| Formula | Symmetry | Theory | Electronic permittivity by r2SCAN |
|---|---|---|---|
| La3MgAlS7 | P63 | ML-r²SCAN | 5.91 |
| Rb2NaNbSe4 | Fddd | ML-r²SCAN | 3.96 |